# ML estimates for materials that may not exist

[ML-GW (G₀W₀@HSE06)] Sr₁₀PaTe₄Se₂S₆ in P2/m: estimated bandgap energy = 2.21 eV
[ML-DFT-HSE06] BeZnGa₂Al₂Te₂Se₆ in C2: estimated bandgap energy = 2.50 eV
[ML-DFT-HSE06] Li₁₁NbAl₂F₂₂ in Fdd2: estimated bandgap energy = 6.43 eV
[ML-DFT-HSE06] Ca₂TaWO₆ in P2₁/m: estimated bandgap energy = 1.33 eV